Machine-learning estimates for possibly hypothetical materials

Calculations on In0.5Ga0.5As/GaP0.125Sb0.875 on InAs(001) with ML-HSE06 with spin–orbit coupling (remark: this method failed a lab check) yield a VBM of In0.5Ga0.5As relative to GaP0.125Sb0.875 of -0.37 eV. With ML-HSE06 with spin–orbit coupling, we obtain for Cd0.9375Mg0.0625Te/InSb on CdTe(110) (remark: this method failed a lab check) a VBM of Cd0.9375Mg0.0625Te relative to InSb of -0.77 eV.